amorphous Al0.79Ca0.12Si0.09O1.273N0.141 | ML-r2SCAN with HSE06's shift (remark: a learned potential made the glass; this method failed a lab check) | predicted optical gap E_opt from Tauc extrapolation 5.3 eV
Ba3AgSn3 intermetallic (C2/m, no. 12), (20-1)-oriented surface | ML-PBEsol | work function φ 2.3 eV